Surrogate-model predictions

crystal	theory	remark	work of separation [J/m²]
P63/mmc Pt2Si3(0001) on P63mc ZnO(0001)A	estimated r2SCAN+rVV10	this method failed a lab check: work of separation	3.57
ZrTe(101̄0)/Li₂Te(111) junction	estimated r2SCAN+rVV10	this method failed a lab check: work of separation	0.33
P63mc InN(10-10) on I4/mmm SrO2(001)	estimated r2SCAN+rVV10	-	0.83
Li₃Sb(110)/MgSe(100) junction	estimated r2SCAN+rVV10	-	0.54
Ti₂AlC(0001)/SrTl(100) junction	estimated r2SCAN+rVV10	-	2.62
TaGe₂(101̄0)/Nb₅Se₄(100) junction	estimated r2SCAN+rVV10	-	1.34
WS₂(0001)/SrMg₂Bi₂(0001) junction	estimated r2SCAN+rVV10	-	0.39
YAg(100)/Na₃As(0001) junction	estimated r2SCAN+rVV10	this method failed a lab check: work of separation	0.95